Estimates for ideal, clean interfaces

Within estimated r2SCAN+rVV10, Pm-3m TmIn3(110) on P-6m2 ZrTe(10-11) is found to have an interface separation energy of 1.9 J/m2. monoclinic SrBi2O4 (100) covered by cubic PbSe (110) was studied in estimated r2SCAN+rVV10, where its interface separation energy equals 0.4 J/m2. Within estimated r2SCAN+rVV10, cubic spinel ZnAl2S4 (110) covered by MgCu2-type YNi2 (110) (remark: this method failed a lab check: work of separation) is found to have an interface separation energy of 2.4 J/m2. Within estimated r2SCAN+rVV10, Cr(110) on MoSi-ended Mo3Si(001) (A15 structure) (remark: this method has passed no lab check, and failed one on pairs that react) is found to have a work of interfacial separation per unit area of 4.6 J/m2. Within estimated r2SCAN+rVV10, Cr (110) on Sr-terminated SrSnO3 (010) (remark: this method failed a lab check: a work of adhesion's change between two substrates) is found to have a work of interfacial separation per unit area of 1.4 J/m2. orthorhombic MgB4 (100) covered by body-centered cubic K (110) was studied in estimated r2SCAN+rVV10 (remark: this method failed a lab check: work of separation), where its interface separation energy equals 1 J/m2. monoclinic TiO (20-1) covered by orthorhombic BaPd (010) was studied in estimated r2SCAN+rVV10, where its interface separation energy equals 0.9 J/m2. Within estimated r2SCAN+rVV10, trigonal Ti6O (10-10) covered by monoclinic Ta2Se3 (10-1) is found to have an interface separation energy of 2.1 J/m2. Within estimated r2SCAN+rVV10, orthorhombic ScGe (010) covered by hexagonal NbN (10-11) is found to have an interface separation energy of 2.6 J/m2. CuAu-type NbIr (101) covered by A15 Nb3Au (111) was studied in estimated r2SCAN+rVV10, where its interface separation energy equals 4.3 J/m2. Pm-3m LaPd3(111) on Fm-3m Rb2TeCl6(100) was studied in estimated r2SCAN+rVV10 (remark: this method failed a lab check: work of separation), where its interface separation energy equals 0.4 J/m2. orthorhombic SrSi6N8 (010) covered by orthorhombic KO (111) was studied in estimated r2SCAN+rVV10, where its interface separation energy equals 0.5 J/m2.